Machine-learning estimates for possibly hypothetical materials:

PdGa/Si (111), with segregated Se | ML-r²SCAN with HSE06 band edges (remark: this method failed a lab check) | electron barrier: 0.47 eV
Np2Mn3Al2W3O20 [C2], at 300 K | ML-r²SCAN | isotopically pure lattice thermal conductivity: 3.4 W/(m K)
orthorhombic CaBaGe [Pnma], neutral Ba-site vacancy, at the Ba-rich extreme | ML-r²SCAN | defect formation energy: 2.57 eV
beta-BeO, interstitial H | ML-HSE (remark: further charges may be stable) | transition level above valence band (+1/0): 5.29 eV
rhombohedral Sb [R3̄m], dilute Ti dopant | ML-r²SCAN+rVV10 | heat of solution from its element: 0.70 eV
rhombohedral Th₂HfPu₆Na₉Se₁₈ [R3] | ML-r²SCAN+rVV10 | energy of formation: -1.74 eV per atom
Fm3̄m Co₂MnAl (110) on top of Pnma MoO₃ (100) | ML-r²SCAN+rVV10 (remark: this method failed a lab check) | work of separation: 1.59 J/m²
LaGaAs [P-6m2] | ML-r²SCAN | resistivity at 300 K: 61 μΩ cm